Neural-network predictions for possibly hypothetical materials (not simulated directly):

1. Ge$_4$TeO$_3$ (Pmn2$_1$), neutral Te vacancy, Te-rich: ML-r²SCAN+rVV10 energy of formation 2.1 eV
2. Pr$_2$Zn$_6$N$_3$ (P$\bar{6}$2m), neutral N vacancy, N-rich: ML-r2SCAN meta-GGA energy of formation 1.8 eV
3. InAl(ScO$_3$)$_2$ (C2), neutral O vacancy, O-rich: ML-r2SCAN meta-GGA energy of formation 4.9 eV
4. Pb$_4$(SnO$_3$)Cl$_6$·H$_2$O (P2$_1$/m), neutral Cl vacancy, Cl-rich: ML-r²SCAN+rVV10 energy of formation 2.9 eV
5. CuGa (Pnma), neutral Cu vacancy, Cu-rich: ML-r2SCAN meta-GGA energy of formation 0.4 eV
6. Tc$_2$FeSi (Fm$\bar{3}$m), neutral Tc vacancy, Tc-rich: ML-r2SCAN meta-GGA energy of formation 1.5 eV
7. MoCo$_5$Os (P4/mmm), neutral Co vacancy, Co-rich: ML-r2SCAN meta-GGA energy of formation 1.7 eV
8. AlSi$_3$N$_5$ (Pm), neutral N vacancy, N-rich: ML-r2SCAN meta-GGA energy of formation 4.8 eV
9. La$_3$InS$_6$ (I4$_1$/amd), neutral S vacancy, S-rich: ML-r2SCAN meta-GGA energy of formation 2.4 eV
10. Nb$_3$MnSi$_5$ (P$\bar{6}$2m), neutral Mn vacancy, Mn-rich: ML-r2SCAN meta-GGA energy of formation 1.4 eV
11. ZnSnBi$_8$Te$_{14}$ (P3), neutral Te vacancy, Te-rich: ML-r²SCAN+D4 energy of formation 1.6 eV
12. La4MnOSe6 (P-6m2), neutral La vacancy, La-rich: ML-r2SCAN meta-GGA energy of formation 7.7 eV
13. SO2 (C2/c), neutral O vacancy, O-rich: ML-r²SCAN+rVV10 energy of formation 2.1 eV
14. BiGeTe$_3$ (P$\bar{3}$1m), neutral Ge vacancy, Ge-rich: ML-r²SCAN+rVV10 energy of formation 1.5 eV
15. ScV$_2$O$_6$ (P6$_3$), neutral O vacancy, O-rich: ML-r2SCAN meta-GGA energy of formation 3.6 eV
16. Mn3SiC2 (I4mm), neutral Si vacancy, Si-rich: ML-r2SCAN meta-GGA energy of formation 1.1 eV
17. BaAl(LaO$_3$)F$_2$ (P$\bar{6}$2c), neutral La vacancy, La-rich: ML-r2SCAN meta-GGA energy of formation 14.1 eV
18. Li$_2$ZrUO$_6$ (R3), neutral O vacancy, O-rich: ML-HSE06 hybrid DFT energy of formation 4.3 eV
19. In$_3$SbS$_6$ (P2$_1$/m), neutral S vacancy, S-rich: ML-r²SCAN+rVV10 energy of formation 1.8 eV
20. YCoAl$_4$Ge$_2$ (R$\bar{3}$m), neutral Ge vacancy, Ge-rich: ML-r2SCAN meta-GGA energy of formation 2.2 eV
21. CdSiP2 (I-42d), neutral Cd vacancy, Cd-rich: ML-r²SCAN+rVV10 energy of formation 3.2 eV
22. HfTi$_2$N$_3$ (I4/mmm), neutral Hf vacancy, Hf-rich: ML-r2SCAN meta-GGA energy of formation 2.6 eV
23. CdInPSe (R3m), neutral Se vacancy, Se-rich: ML-r2SCAN meta-GGA energy of formation 2.8 eV
24. ordered CGe$_{0.75}$Si$_{0.25}$ (P2$_1$/m), neutral Ge vacancy, Ge-rich: ML-r2SCAN meta-GGA energy of formation 4.5 eV